Compound; Symmetry; Method; Normal-incidence reflectivity from ε∞
rubidium fluoroberyllate; Cc; ML-HSE06; 0.0269